| Formula | Symmetry | Theory | Result |
|---|---|---|---|
| Co4Rh5 | I4/mmm | ML-r2SCAN | bulk over shear modulus 2.19 |
| Ti4V4Cr2Fe2Pd3 | I4/mmm | ML-r2SCAN | elastic constant (C33) 217 GPa |
| C15H15Br2Cu2N3O3 | P-1 | ML-r2SCAN+rVV10 | volume 10.4 Å³ per atom |
| ZrTa5Nb6CrFe | C2/m, No. 12 | ML-r2SCAN | cohesive energy with spin-orbit coupling 6.36 eV/atom |